Learned estimates of DFT results for known or invented materials (not simulated directly)

We ran ML-r²SCAN+rVV10 and r²SCAN on Cd3Zn2TeSe4 (No. 44) and found that its maximum shear piezoelectric charge constant is 6 pC/N. When Pb2MnHfS5 (No. 36) is calculated with ML-r²SCAN and PBEsol+U, the maximum shear piezoelectric charge constant is 27 pC/N. When wurtz-stannite Ag2CdSiS4 is calculated with ML-r²SCAN+rVV10 and r²SCAN, the maximum shear piezoelectric charge constant is 16 pC/N. We ran ML-r²SCAN and HSE06 on HfF4 (Fdd2) and found that its maximum shear piezoelectric charge constant is 7 pC/N. When Ag2PdSnSe2S2 (Fmm2) is calculated with ML-r²SCAN+rVV10 and r²SCAN, the maximum shear piezoelectric charge constant is 15 pC/N. When Zn4CdTe5 (P3m1) is calculated with ML-r²SCAN+rVV10 and r²SCAN, the maximum shear piezoelectric charge constant is 2.2 pC/N. We ran ML-DFT-r2SCAN on Mg2NbN3 (No. 1) and found that its maximum shear piezoelectric charge constant is 24 pC/N. When Na3BeBSi2O8 (No. 18) is calculated with ML-DFT-r2SCAN, the maximum shear piezoelectric charge constant is 1.3 pC/N.